Within ML-r2SCAN, PbCo2P2O7 (Imma) is found to have a mean longitudinal polar phonon of 43.1 meV.

ordered In0.5Ga0.5As0.5P0.5 (P4mm) was studied in ML-r2SCAN, where its mean longitudinal polar phonon equals 35.7 meV.

GaSr3Na3As4 (P63mc) was studied in ML-r²SCAN+rVV10 and r²SCAN, where its mean longitudinal polar phonon equals 23.9 meV.

Within ML-r²SCAN+rVV10 and r²SCAN, ZnSr2P2 (Cmc21) is found to have a mean longitudinal polar phonon of 31.6 meV.